Al2BeMg3O7 (Pna21) by ML-r2SCAN -> ω_max 946 1/cm
Ag2Ba7GeS16Sn3 (I4/mmm) by ML-r2SCAN+rVV10 -> ω_max 441 1/cm
Ga4S2Se9 (P-3c1) by ML-r2SCAN+U -> ω_max 345 1/cm
ordered LiCrGeTe1.5S1.5 (P21/c) by ML-r2SCAN+rVV10 -> ω_max 403 1/cm
As3BeCu2O12 (C2/c) by ML-r2SCAN+U -> ω_max 1010 1/cm
Ca3Fe2N4 (Imm2) by ML-r2SCAN -> ω_max 853 1/cm
Ag6AsInO6Te (P4/nmm) by ML-r2SCAN -> ω_max 739 1/cm
Ra5(AsO4)3F (P63/m) by ML-r2SCAN -> ω_max 869 1/cm
Cs4F7Mo (C2/m) by ML-r2SCAN+rVV10 -> ω_max 505 1/cm
Cs2CrH2F8 (P21/c) by ML-r2SCAN+U -> ω_max 3203 1/cm
CoCuF6Mg (C2/c) by ML-r2SCAN+U -> ω_max 569 1/cm
GaO4Ta (P2/c) by ML-r2SCAN -> ω_max 858 1/cm